| compound | theory | interfacial energy [J/m²] |
|---|---|---|
| AlGaSb₂(001) contacted by CoAl | ML-r²SCAN | 1.23 |
| CdS(0001̄) contacted by PtSi | ML-r²SCAN | 0.86 |
| Si(001) contacted by LaH₂, with segregated Te | ML-r²SCAN | -0.15 |
| Ge(110) contacted by Sc₃Si₅ | ML-r²SCAN | 0.25 |
| CdZnTe₂(001) contacted by V₂Ga₅ | ML-r²SCAN | 1.02 |
| β-Ga₂O₃(100) contacted by TiAl | ML-r²SCAN | -2.93 |
| Ga₂AsP(001) contacted by Ni₂In₃ | ML-r²SCAN | 0.93 |
| β-Ga₂O₃(001) contacted by MoSi₂ | ML-r²SCAN | 1.72 |
| Ga₂AsSb(001) contacted by Pt₃In | ML-r²SCAN | 0.00 |
| CdTe(110) contacted by ErH₂ | ML-r²SCAN | 0.01 |
| Ga₂AsP(110) contacted by ZrAs | ML-r²SCAN | 0.87 |
| CdZnTe₂(001) contacted by Pt₃Ga | ML-r²SCAN | 0.71 |
| H-terminated diamond(111) contacted by V₃B₂ | ML-r²SCAN | 2.39 |
| GaSb(001) contacted by PtSn₂ | ML-r²SCAN | 0.57 |
| 3C-SiC(001) contacted by TiGe₂ | ML-r²SCAN | 2.03 |
| Ti2Pd3 on H-terminated diamond(111) | ML-r²SCAN | 0.53 |
| 6H-SiC(0001) contacted by Nb₅Si₃ | ML-r²SCAN | 2.48 |
| PdSi on In2AsP(110) | ML-r²SCAN | 0.63 |
| YSi on diamond(001) | ML-r²SCAN | 3.69 |
| AlGaSb₂(110) contacted by PtTe | ML-r²SCAN | 0.19 |
| InAs(001) contacted by NbIr | ML-r²SCAN | 0.94 |
| NbRh3 on GaAs(001) | ML-r²SCAN | 0.67 |
| CoSi on ZnS(110) | ML-r²SCAN | 2.08 |
| ZnO(0001) contacted by ScSi | ML-r²SCAN | -5.23 |